Estimated by a model fitted to DFT

According to estimated r2SCAN+rVV10, cubic MgPd(100) on top of tetragonal Mo5Si3(100) has an ideal work of separation of 3.76 J/m2. At the estimated r2SCAN+rVV10 level, α-Pt2Si(101) on top of hexagonal HfB2(10-11) shows an ideal work of separation of 3.08 J/m2.